Machine-learning estimates, not calculations

HfO2, interstitial In atoms carrying total charge +1, polar orthorhombic / ML-estimated r2SCAN / activation energy for migration: 1.76 eV
GaN in P63mc, diffusing Au interstitials in the -1 charge state, wurtzite / surrogate r2SCAN / migration barrier: 0.87 eV
bulk 2H-WS2, mobile interstitial Pd carrying total charge +2 / ML-predicted r2SCAN / energy barrier for diffusion (excluding formation): 1.3 eV
zinc-blende BAs, mobile interstitial Hf with charge 0 / ML-estimated r2SCAN / activation energy for migration: 2.77 eV
Y3Al5O12 in Ia-3d, W on interstitial sites in the +6 charge state, garnet / ML-r2SCAN / energy barrier for diffusion (excluding formation): 2.28 eV
rhombohedral LaAlO3, interstitial Ge atom with charge +4 / ML-r2SCAN / diffusion barrier: 1.91 eV
GeO2 in P3121, +1 state of the As interstitial, α-quartz / surrogate HSE06 / kinetic barrier to long-range diffusion: 0.94 eV
CdTe, interstitial Bi atoms with charge +5, zinc-blende / ML-r2SCAN / activation energy for migration: 1.61 eV
BeO, Fe_Be with a neighbouring V_Be in the -2 charge state, wurtzite / estimated HSE06 / activation energy for migration: 2.13 eV
La2O3, As on interstitial sites with charge +5, hexagonal / ML-r2SCAN / long-range migration barrier: 2.07 eV
SnO, K_int in charge state +1, tetragonal / ML-predicted r2SCAN / migration barrier: 0.57 eV
α-Al2O3, Co interstitial carrying total charge +2 / estimated r2SCAN / kinetic barrier to long-range diffusion: 3.17 eV